Estimates, from a fitted model

ML-estimated melting point [K]
Fe2MoS6, 1210
Li3Ga, 708
FeI3, 619
Rb3PrBr6, 975
Be₂CdTeMoS₈, 992
AgSb(PSe3)2, 775
VRhAs, 1543
Fe2Se3, 1050
HfMg2Au4, 1390
HfS5, 948
W₇Si, 2811
Ba6SiGe4, 1283
Sn₄B₃Rh₇, 1614
Ho0.92Sm0.08 (space group Cmcm), 1500
Sn₂AsI₇, 475
Pb₂La, 1351
K2GaCl5, 634
Cu2SrSnSe4, 1094
LaLiH₄, 1046
TaGa2, 1503
Si₂₂P, 1465
Er₅P₃, 2255
Rh₃Bi₂Te₂, 1205
Yb3Ge5 (space group Cmcm), 1318
MgKBr₃, 790
PdAgMnSeO₇, 932
MgCdF₄, 1304
Hg₂SiS₄, 1010
BaCsSb, 1173
PH₅, 124
Al₂SrGeSe₆, 1179
RhInO₃, 1711